Learned estimates of DFT results for materials that may not exist (not calculations).

[ML-r2SCAN meta-GGA] Al1 As1 Ca1 O5 [C2/c]: average electron effective mass = 0.47 m0
[an ML model of a dielectric-dependent hybrid with spin–orbit coupling] β-Al1.25In0.5Ga0.25O3/β-Al0.5In0.25Ga1.25O3 heterostructure, pseudomorphic on β-Al1.5Ga0.5O3(−201) (remark: this method failed a lab check): barrier height for electrons going from the first layer to the second layer = -0.28 eV
[ML-r²SCAN+U] SrZnNi(PO4)2 [P-1], (21-1) surface, from the bulk band edges: VBM depth below vacuum = 7.50 eV
[ML-r2SCAN meta-GGA] LaMoC2 [Amm2]: shear modulus G = 75 GPa
[ML-r²SCAN, quasi-harmonic to first order] C3 Ta2 [R-3m]: αV/3 at room temperature (r2SCAN) = 5.8 ppm/K
[ML-r2SCAN meta-GGA] amorphous Zr60Ni40 oxide (remark: a learned potential made the glass): ε(0) = 20.9
[ML-r²SCAN+rVV10] Ca2 Ce4 Sb7 [R3m]: predicted energy gap = 0.00 eV
[ML-r²SCAN and HSE06] LiRa3CuO6 [C2/c]: ε∞ = 4.46
[ML-r2SCAN meta-GGA] Cd1 O2 Zn1 [Pmc2_1]: average electron effective mass = 0.130 m0
[ML-r2SCAN meta-GGA] As2 Mn1 Rh1 [Pmn2_1]: plasma energy ħω_p = 3.32 eV
[ML-r²SCAN with HSE06 band edges] ScPd–GaN(10-10) interface (remark: this method failed a lab check): n-SBH = 0.66 eV
[ML-r2SCAN meta-GGA] hcp Lu, Ag in dilute solid solution: solution energy E_sol (elemental solute reference) = -0.05 eV